melt-quenched amorphous Ga$_{26}$Te$_{64}$S$_{10}$
functional: ML-r2SCAN+D3
remark: a learned potential made the glass
predicted gap without tail states: 1.05 eV

amorphous Si81Sc19 oxide
functional: ML-HSE06
remark: a learned potential made the glass
predicted gap with tail states: 5.79 eV

amorphous Sb71Sr29 oxide
functional: ML-r2SCAN
remark: a learned potential made the glass
predicted gap with tail states: 2.77 eV

amorphous Al16Ga4Se57Te23
functional: ML-HSE06
remark: a learned potential made the glass
predicted gap without tail states: 1.63 eV

melt-quenched amorphous 71.8SiO$_{2}$·17.6Sc$_{2}$O$_{3}$·10.6TiO$_{2}$
functional: ML-r2SCAN
remark: a learned potential made the glass
predicted gap with tail states: 3.48 eV

melt-quenched amorphous 35.4Al$_{2}$O$_{3}$·22Ta$_{2}$O$_{5}$·42.5SiO$_{2}$
functional: ML-r2SCAN
remark: a learned potential made the glass
predicted gap with tail states: 3.80 eV

amorphous As58Sr33La9 oxide
functional: ML-r2SCAN
remark: a learned potential made the glass
predicted gap with tail states: 3.59 eV

amorphous Si57Ti43 oxide
functional: ML-HSE06
remark: a learned potential made the glass
predicted gap with tail states: 4.57 eV

melt-quenched amorphous 67.9Al$_{2}$O$_{3}$·20.8La$_{2}$O$_{3}$·11.3SiO$_{2}$
functional: ML-r2SCAN
remark: a learned potential made the glass
predicted gap with tail states: 4.18 eV

amorphous As66Al34 oxide
functional: ML-HSE06
remark: a learned potential made the glass
predicted gap with tail states: 4.69 eV

melt-quenched amorphous Si$_{0.69}$Zn$_{0.31}$O$_{1.087}$N$_{0.402}$
functional: ML-HSE06
remark: a learned potential made the glass
predicted gap with tail states: 3.97 eV

melt-quenched amorphous Ge$_{36}$Si$_{10}$S$_{54}$
functional: ML-r2SCAN+D3
remark: a learned potential made the glass
predicted gap without tail states: 1.94 eV

amorphous Ge17S77Te6
functional: ML-HSE06
remark: a learned potential made the glass
predicted gap without tail states: 2.79 eV

melt-quenched amorphous Al$_{6}$Ge$_{33}$Sb$_{17}$Se$_{44}$
functional: ML-r2SCAN+D3
remark: a learned potential made the glass
predicted gap without tail states: 1.33 eV

amorphous As80Ta12Sc8 oxide
functional: ML-r2SCAN
remark: a learned potential made the glass
predicted gap with tail states: 3.40 eV

melt-quenched amorphous Ga$_{4}$Ge$_{12}$Te$_{38}$S$_{46}$
functional: ML-r2SCAN+D3
remark: a learned potential made the glass
predicted gap without tail states: 1.29 eV